Rough figures, taken from calculations and perturbed at random

{"compound": "4H-SiC", "space_group": "P63mc", "system": "C_i interstitial next to interstitial O", "method": "approximate HSE06", "binding energy (positive if they attract) (C_i(+1) + O_i(0) → C_i–O_i(+1)) [eV]": 2.85}
{"compound": "wurtzite BeO", "space_group": "P63mc", "system": "complex of a missing beryllium atom and a beryllium vacancy", "method": "approximate HSE06", "remark": "v_Be–v_Be(+1) can rearrange into a lower defect; the host may rearrange around v_Be–v_Be(+1); v_Be–v_Be can rearrange into a lower defect", "transition level above valence band (+1/0) [eV]": 1}
{"compound": "zinc-blende CdTe", "system": "nearest-neighbour configuration of a vacancy on the Cd sublattice and a vacancy on the Cd sublattice", "method": "approximate HSE06", "remark": "v_Cd–v_Cd can rearrange into a lower defect", "association energy for v_Cd(-2) + v_Cd(-1) → v_Cd–v_Cd(-3) [eV]": 0.19}
{"compound": "α-quartz SiO2", "system": "one As atom in place of a host Si atom adjacent to Mg at a site normally held by Si", "method": "approximate HSE06", "remark": "As_Si–Mg_Si(-3) has rearranged away from the named sites; the host may rearrange around As_Si–Mg_Si(-3); As_Si–Mg_Si(-3) may not be converged", "transition level above valence band (-1/-3) [eV]": 6.23}
{"compound": "HfO2", "space_group": "Pca21", "system": "one H atom in an interstitial position and a single C atom replacing O on neighbouring sites", "method": "approximate HSE06", "remark": "the host may rearrange around C_O–H_i(+7); C_O–H_i(+7) may not be converged; C_O–H_i(+5) may not be converged", "+7/+5 level, VBM-referenced [eV]": 1.71}
{"compound": "InGaZnO4", "space_group": "P2/m", "system": "Li on Zn's site next to Zn on Ga's site, an ordered alloy", "method": "approximate HSE06", "transition level above valence band (-1/-2) [eV]": 1.23}
{"compound": "HfZrO4", "space_group": "Pc", "system": "Al on Zr's site next to Sr on Hf's site, an ordered alloy", "method": "approximate HSE06", "remark": "the host may rearrange around Al_Zr–Sr_Hf(0); the host may rearrange around Al_Zr(+1); the host may rearrange around Sr_Hf(+2)", "binding energy for E_F pinned at the host's own trapped hole's level [eV]": 0.73}
{"compound": "GaN", "system": "interstitially diffusing Ar in the 0 charge state, wurtzite", "method": "approximate HSE06", "migration enthalpy (within the (0 0 1) plane) [eV]": 1.78}